A fitted model's guesses for known or invented materials (not calculations)

Task: estimate the ML-r2SCAN+rVV10 result for Rb7Lu7Se15 (space group P3).
Answer: bulk modulus 38.0 GPa

Q: What does ML-DFT-r2SCAN give for the (20-1) facet of Sc5Nb3Mo2C4N2 (space group No. 12)?
A: The surface energy is 1.92 J/m².

Q: What does ML-DFT-PBEsol give for BaPt5Ge12 (space group No. 71)?
A: The phonon-limited resistivity at 300 K is 66 μΩ cm.

Q: What does ML-DFT-r2SCAN give for a neutral S vacancy in GeNb4S8 (space group F-43m) (S-rich)?
A: The formation energy is 2.61 eV.

Q: What does ML-r2SCAN+rVV10 give for a Td-WTe2 contact to 1L-WSi2N4?
A: The unrelaxed work of separation is 0.27 J/m².

Task: estimate the ML-r2SCAN+U result for LiSbP2O7 (space group P21) (at 300 K).
Answer: isotopically pure lattice thermal conductivity 1.54 W/(m K)

Q: What does ML-r2SCAN+rVV10 with HSE06 band edges give for Sr(111) on ZnO(10−10) (wurtzite structure)?
A: The electron barrier is -0.45 eV.

Q: What does ML-DFT-r2SCAN give for HfCoAs (space group F-43m) (at 300 K)?
A: The isotopically pure lattice thermal conductivity is 21.1 W/(m K).

Task: estimate the ML-r2SCAN+rVV10 result for ScB4 (space group P4/mbm).
Answer: formation energy -0.52 eV per atom

Q: What does ML-DFT-r2SCAN give for Th2Ni2Pd (space group No. 127)?
A: The bulk modulus is 119 GPa.

Q: What does ML-r2SCAN+rVV10 give for P63/m Si3N4(10-10) grown on P-421m BaTe3(101) (remark: this method failed a lab check)?
A: The work of separation is 1.24 J/m².

Q: What does ML-r2SCAN+rVV10 with HSE06 band edges give for P63/mmc MoS2(0001)/I41/amd LuVO4(100)?
A: The valence offset (film less substrate) is 2.91 eV.

Task: estimate the ML-DFT-r2SCAN result for Er6ScS8 (space group No. 225).
Answer: phonon-limited resistivity at 300 K 28.9 μΩ cm

Q: What does ML-DFT-PBEsol give for TaSbO5 (space group No. 2)?
A: The shear modulus is 92 GPa.

Task: estimate the ML-r2SCAN+rVV10 with HSE06 band edges result for LaAlO3(11−20) with a Be(0001) overlayer.
Answer: electron barrier 1.45 eV

Q: What does ML-r2SCAN+rVV10 give for the (231) facet of Rb6NaPb5Br18 (space group No. 2)?
A: The surface energy is 0.24 J/m².